Estimates for ideal, clean interfaces

According to ML-predicted r2SCAN+rVV10, an orthorhombic GeF2(101)/cubic K2S(111) stack has a work of separation W_sep of 0.8 J/m². According to ML-predicted r2SCAN+rVV10, Fm-3m Ag(111) on P6/mmm SrAg5(10-10) has a work of separation W_sep of 1.83 J/m². At the ML-predicted r2SCAN+rVV10 level, a cubic LiBr(100)/tetragonal AuI(001) stack shows a work of separation W_sep of 0.18 J/m². According to ML-predicted r2SCAN+rVV10, a hexagonal NbN(10-10)/tetragonal Pt2Si(100) stack has a work of separation W_sep of 1.85 J/m². At the ML-predicted r2SCAN+rVV10 level, a cubic TbMg(100)/cubic LuRh2(111) stack shows a work of separation W_sep of 3.57 J/m². At the ML-predicted r2SCAN+rVV10 level, a cubic Ag(111)/orthorhombic SrN6(113) stack (remark: this method failed a lab check: work of separation) shows a work of separation W_sep of 0.48 J/m². At the ML-predicted r2SCAN+rVV10 level, a hexagonal WB2(0001)/hexagonal Mg(0001) stack shows a work of separation W_sep of 3.41 J/m². At the ML-predicted r2SCAN+rVV10 level, a rhombohedral MoB2(10-11)/tetragonal Hf2Si(101) stack shows a work of separation W_sep of 4.06 J/m². At the ML-predicted r2SCAN+rVV10 level, a tetragonal Zr2Si(211)/cubic LaSn3(110) stack shows a work of separation W_sep of 2.28 J/m². At the ML-predicted r2SCAN+rVV10 level, a hexagonal ZrNi3(10-10)/orthorhombic BaH2(100) stack (remark: this method failed a lab check: work of separation) shows a work of separation W_sep of 1.97 J/m². According to ML-predicted r2SCAN+rVV10, P-6m2 WC(10-10) on P42/mnm GeO2(100) (remark: this method failed a lab check: work of separation) has a work of separation W_sep of 1.33 J/m². According to ML-predicted r2SCAN+rVV10, Cmcm YSi(010) on P-3m1 BaMg2As2(10-11) (remark: this method failed a lab check: work of separation) has a work of separation W_sep of 1.18 J/m². According to ML-predicted r2SCAN+rVV10, a hexagonal Ru2B3(10-12)/orthorhombic YSi(010) stack has a work of separation W_sep of 3.01 J/m². According to ML-predicted r2SCAN+rVV10, a cubic Al(111)/cubic K2PdCl6(110) stack (remark: this method failed a lab check: work of separation) has a work of separation W_sep of 1.25 J/m². According to ML-predicted r2SCAN+rVV10, I4/mcm Ta2B(001) on Fm-3m Rh(110) has a work of separation W_sep of 5.9 J/m². At the ML-predicted r2SCAN+rVV10 level, a rhombohedral Bi3Se4(0001)/monoclinic MoO2(010) stack shows a work of separation W_sep of 0.32 J/m². At the ML-predicted r2SCAN+rVV10 level, Ir(001) on Ta-ended TaB2(0001) (aluminium diboride structure) (remark: this method has passed no lab check, and failed one on pairs that react) shows a work of separation W_sep of 7.18 J/m². According to ML-predicted r2SCAN+rVV10, R-3m B6O(01-12) on Fm-3m Cs2ZrCl6(100) has a work of separation W_sep of 0.35 J/m². At the ML-predicted r2SCAN+rVV10 level, Pm-3m VTc(100) on Fm-3m GeTe(110) (remark: this method failed a lab check: work of separation) shows a work of separation W_sep of 3.17 J/m². According to ML-predicted r2SCAN+rVV10, a hexagonal CaP(10-10)/orthorhombic LaRhO3(001) stack has a work of separation W_sep of 2.52 J/m². At the ML-predicted r2SCAN+rVV10 level, Y(0001) on VC(110) (rock salt structure) (remark: this method has passed no lab check, and failed one on pairs that react) shows a work of separation W_sep of 4.43 J/m². At the ML-predicted r2SCAN+rVV10 level, P6/mmm MgB2(10-11) on Fm-3m PbS(110) (remark: this method failed a lab check: work of separation) shows a work of separation W_sep of 1.49 J/m². According to ML-predicted r2SCAN+rVV10, a cubic Cu15Si4(100)/cubic TbTe(100) stack has a work of separation W_sep of 1.52 J/m². According to ML-predicted r2SCAN+rVV10, Tl(0001) deposited on CaMoO4(112) (remark: this method failed a lab check: a work of adhesion's change between two substrates) has a work of separation W_sep of 0.43 J/m².